Machine-learning estimates, not calculations

We ran ML-r2SCAN+rVV10 on a film of P6_3/mmc Co(10-10) on Fd-3m Ge(100) (remark: this method failed a lab check: work of separation) and found that its work of separation is 3.1 J/m².